# Predictions of a model fitted to DFT for possibly hypothetical materials

crystal, symmetry, functional, mean electron effective mass [electron masses]
LiYGeO₄, Pcca, ML-r2SCAN+U, 0.50